| Crystal | Functional | Remark | Result |
|---|---|---|---|
| La0.5Y0.5Al0.5Sc0.5O3/AgTaO3 heterostructure on a (001) SrTiO3 substrate | an ML model of a dielectric-dependent hybrid + SOC | this method failed a lab check | Ev(La0.5Y0.5Al0.5Sc0.5O3) - Ev(AgTaO3) -0.78 eV |
| β-(In0.125Ga0.875)2O3/β-(In0.375Ga0.625)2O3 heterostructure on a (001) β-Al0.75In0.25GaO3 substrate | an ML model of a dielectric-dependent hybrid + SOC | this method failed a lab check | Ev(β-In0.25Ga1.75O3) - Ev(β-In0.75Ga1.25O3) -0.28 eV |
| CaHfO3/SrSnO3 heterostructure on a (001) BiInO3 substrate | an ML model of a dielectric-dependent hybrid + SOC | this method failed a lab check | Ev(CaHfO3) - Ev(SrSnO3) 0.25 eV |
| SrTi0.75Ge0.25O3/PbSnO3 heterostructure on a (001) LaInO3 substrate | an ML model of a dielectric-dependent hybrid + SOC | this method failed a lab check | Ev(SrTi0.75Ge0.25O3) - Ev(PbSnO3) -0.13 eV |